Estimated by a model fitted to DFT

| formula | space group | system | theory | remark | result |
|---|---|---|---|---|---|
| gallium nitride | - | vanadium interstitial adjacent to boron incorporated on the gallium sublattice | estimated HSE06 | shallow levels aren't counted | transition level above valence band (+2/+1) 1.96 eV |
| monoclinic HfO2 | P21/c | Hf_i-N_i complex | ML-estimated HSE06 | shallow levels aren't counted | -1/-2 level relative to the VBM 5.23 eV |
| corundum (Al2O3) | - | single F interstitial in the first coordination shell of the C-on-O substitution | estimated HSE06 | shallow levels aren't counted | transition level above valence band (0/-1) 3.85 eV |
| HfZrO4 | Pc | Sc in place of one Zr atom paired with an Y_Zr substitution, an ordered alloy | estimated HSE06 | shallow levels aren't counted | thermodynamic charge transition level (+1/0) from the valence band 0.54 eV |
| rutile GeO2 | - | N on O's site next to Zn on Ge's site | ML-estimated HSE06 | shallow levels aren't counted | transition level for +4/+3 relative to the VBM 0.29 eV |
| monoclinic ZrO2 | P21/c | Lu_Zr substitutional defect next to the Na-on-Zr substitution | estimated HSE06 | shallow levels aren't counted | 0/-1 charge-state transition energy above the VBM 0.78 eV |
| 3C-SiC | - | complex of a missing C atom and a Mn_i interstitial | ML-estimated HSE06 | shallow levels aren't counted | +1/0 ionization level above the VBM 1.88 eV |
| rhombohedral LaAlO3 | - | one Cr atom in an interstitial position in the first coordination shell of the Si_Al substitutional defect | ML-estimated HSE06 | shallow levels aren't counted | transition level above valence band (+4/+3) 1.67 eV |
| β-Ga2O3 | C2/m | substitutional N on the O sublattice beside Al replacing a Ga atom | ML-predicted HSE06 | shallow levels aren't counted | transition level above valence band (+5/+4) 0.26 eV |
| MgO | Fm-3m | complex of Fe substituting for Mg and a Mg vacancy | ML-estimated HSE06 | shallow levels aren't counted | +2/+1 level relative to the VBM 0.06 eV |
| α-quartz SiO2 | - | Br on O's site next to Sr on Si's site | ML-predicted HSE06 | shallow levels aren't counted | -1/-3 ionization level above the VBM 7.32 eV |
| hexagonal La2O3 | P-3m1 | complex of a Ge_La substitution and a Na atom occupying a La site | surrogate HSE06 | shallow levels aren't counted | transition level for -1/-3 relative to the VBM 3.61 eV |
| β-Si3N4 | - | C on Si's site next to Ca on Si's site | ML-HSE06 | shallow levels aren't counted | transition level above valence band (-1/-2) 2.19 eV |
| silicon | - | Ba on the Si sublattice paired with the Bi-on-Si substitution at nearest-neighbour distance | ML-estimated HSE06 | shallow levels aren't counted | +1/0 level, VBM-referenced 0.68 eV |
| germanium | - | interstitial Cr next to interstitial Li | ML-estimated HSE06 | shallow levels aren't counted | E(+2/+1) − E_VBM 0.33 eV |
| zinc-blende CdTe | - | Br_Te-Sn_Cd complex | ML-estimated HSE06 | shallow levels aren't counted | +3/+1 ionization level above the VBM 0.32 eV |
| wurtzite AlN | - | single Sn atom replacing Al and the Zn_Al substitutional defect side by side | surrogate HSE06 | shallow levels aren't counted | transition level for 0/-2 relative to the VBM 4.97 eV |
| bulk hexagonal BN | - | C occupying one N site and an extra F atom between lattice sites on neighbouring sites | estimated HSE06 | shallow levels aren't counted | thermodynamic charge transition level (0/-1) from the valence band 3.09 eV |